These calculated values have been blurred a little, so none is exact

| Crystal | System | Functional | Remark | Result |
|---|---|---|---|---|
| cubic gallium arsenide | S_As–S_As center | approximate hybrid DFT (HSE06) | the host may rearrange around S_As–S_As(0) | binding energy (positive if they attract) (S_As(+1) + S_As(+1) + 2 e⁻ → S_As–S_As(0)) 0.09 eV |
| ferroelectric orthorhombic hafnium oxide | H_i–Y_Hf center | approximate hybrid DFT (HSE06) | - | binding energy (positive if they attract) (Y_Hf(-1) + H_i(-1) → Y_Hf–H_i(-2)) 0.27 eV |